Rough figures, taken from calculations and perturbed at random.

In the case of Se in a void of the film (site 1, with 1 Ti, 4 Ge and 4 Si as neighbours) at a contact of amorphous Ti0.50(Si,Ge)0.50 on Si0.5Ge0.5, sample 3, the n-SBH change from approximate r2SCAN (Ansatz, on VASP's structure) is 0.1 eV.
Next is sample 2 of the contact of amorphous Pt0.50Si0.50 on silicon with Si replaced by P at plane 2, site 4 (4 Si neighbours), where approximate r2SCAN (Ansatz, on VASP's structure, spin orbit: False) puts the n-SBH change at -0.34 eV.
Note that the approximate r2SCAN (VASP, relaxed) n-SBH change for the Si0.5Ge0.5/amorphous Ti0.50(Si,Ge)0.50 interface (sample 11) with Ga in place of Si at site 1 of layer 1 (neighboring atoms: 2 Ge and 2 Si) is about 0.54 eV.
According to approximate r2SCAN (VASP, relaxed, k points: 4, spin orbit: False), the n-SBH change for sample 3 of the Si0.5Ge0.5/amorphous Ti0.33(Si,Ge)0.67 junction with Sn in place of Si at site 2 of plane 4 (coordination shell: 4 Si) equals 0.0 eV.
If approximate r2SCAN (VASP, relaxed) is used for substitutional Sn on Ge site 4 in atomic layer 3, with 4 Si as nearest neighbours, at an amorphous Ni0.50(Si,Ge)0.50 contact to Si0.5Ge0.5 (sample 2), the resulting n-SBH change is about 0.2 eV.
Method: approximate r2SCAN (VASP, relaxed, k points: 3); property: n-SBH change; structure: the gallium dopant replacing silicon at site 3 of atomic plane 5 (coordinated by 4 Si) at the interface between silicon and amorphous Ti0.50Si0.50, wide sample 3; value: about 0.43 eV.
Question: For In_Ge at the a-Ti0.50(Si,Ge)0.50/Si0.5Ge0.5 contact (plane 3, site 3, 2 Ge + 2 Si neighbours, sample 10), what is the n-SBH change in approximate HSE06 (VASP, unrelaxed, spin orbit: False)? Answer: about 0.4 eV.
The approximate HSE06 + SOC result for the n-SBH change of Al_Ge at the a-Ti0.33(Si,Ge)0.67/Si0.5Ge0.5 contact (plane 5, site 3, 1 Ge + 3 Si neighbours, sample 4) is about 0.95 eV.
Modelling S for Si in the film (site 1, with 3 Ge and 1 Si as neighbours) at a contact of amorphous Ti0.50(Si,Ge)0.50 on Si0.5Ge0.5, wide sample 6 with approximate HSE06 + SOC, one finds that the n-SBH change is about -0.08 eV.
We report the approximate HSE06 + SOC n-SBH change for the sulfur dopant replacing silicon at site 8 of atomic plane 5 (coordinated by 4 Si) at the interface between silicon and amorphous Ti0.50Si0.50, wide sample 1 as -0.14 eV.
Based on approximate r2SCAN (Ansatz, unrelaxed, cells: 4), the n-SBH change for sample 26 of the contact of amorphous Ti0.50Si0.50 on silicon with Si replaced by As at plane 3, site 4 (4 Si neighbours) is estimated at -0.3 eV.
For B for Si in plane 3 (site 4, with 4 Si as neighbours) at a contact of amorphous Zr0.50Si0.50 on Si, sample 1, the n-SBH change expected from approximate r2SCAN (VASP, relaxed) is about 0.3 eV.
